Output of a DFT surrogate:

When trigonal Te(10-10) on top of cubic ZrIr3(110) is calculated with ML-r2SCAN+rVV10 (remark: this method failed a lab check), the work of separation (WoS) is 3.24 J m-2. We ran ML-r2SCAN on a learned potential's paths on Si migration by the vacancy mechanism in TiSi2 (P6422) (path: the easiest) and found that its migration energy ΔE_m is 0.33 eV.